Surrogate-model predictions

ML-predicted HSE06 gives the O_C-Ni_i pair in 4H-SiC (remark: shallow levels aren't counted) a thermodynamic charge transition level (0/-1) from the valence band of 2.93 eV. estimated HSE06 predicts that substitutional Y on the Hf site paired with an empty Hf lattice site at nearest-neighbour distance in polar orthorhombic HfO2 (remark: shallow levels aren't counted) has a -2/-3 charge-state transition energy above the VBM of 2.01 eV. ML-predicted HSE06 predicts that a vacancy on the In sublattice next to Sb at a site normally held by In in zinc-blende InP has a E_B (neutral) of 2.32 eV. estimated HSE06 predicts that interstitial Ga next to the Ge-on-Ga substitution in wurtzite GaN has a binding energy in the neutral charge state of 0.37 eV. estimated HSE06 gives the first-neighbour pair formed by one Se atom in place of a host O atom and the In-on-La substitution in rhombohedral perovskite LaAlO3 (remark: shallow levels aren't counted) an energy of the +2/0 transition below the conduction band bottom of 3.98 eV. surrogate HSE06 predicts that a vacancy of O next to interstitial K in ZrSiO4 (space group I41/amd) has a pair binding energy (v_O(-1) + K_i(+1) → v_O–K_i(0)) of 1.43 eV. ML-estimated HSE06 gives Cd on the Si sublattice in the first coordination shell of O at an interstitial site in α-quartz SiO2 a reaction energy gain for Cd_Si(-2) + O_i(0) → Cd_Si–O_i(-2) of 0.33 eV. ML-estimated HSE06 gives La hopping via vacancies in GaP (space group F-43m) (zinc-blende, on Ga's site, paired with a vacancy of Ga, charge -3) an energy barrier for diffusion (excluding formation) of 2.51 eV. ML-predicted HSE06 predicts that one Lu atom in place of a host Y atom and Si substituting for Y on neighbouring sites in cubic Y2O3 (space group Ia-3) has a binding energy (positive if they attract) (Lu_Y(0) + Si_Y(+2) → Lu_Y–Si_Y(+2)) of 0.18 eV. surrogate HSE06 predicts that an extra F atom between lattice sites and Lu at a site normally held by Zr on neighbouring sites in monoclinic ZrO2 (space group P21/c) has a binding energy (positive if they attract) (between neutral defects) of 1.05 eV. ML-HSE06 predicts that substitutional Zn on the Si site in the first coordination shell of a single Mg atom replacing Si in orthorhombic Si2N2O has a binding energy for all-neutral constituents of 1.42 eV. ML-predicted HSE06 predicts that a nearest-neighbor pair of a zirconium atom occupying a boron site and a magnesium atom occupying a boron site in cubic BN has a defect-pair binding energy for Mg_B(-1) + Zr_B(+1) → Mg_B–Zr_B(0) of 0.88 eV.